Using KV₁.₉₉As₀.₀₁I₃O₁₃? Its ML-estimated bandgap is 2.17 eV.